1. Na₃In₃ZrS₈ [R3̄m]: ML-DFT-r2SCAN electron effective mass 0.6 m₀
2. MgZn2SbS8Cl9 [P-1]: ML-r2SCAN+rVV10 electron effective mass 7 m₀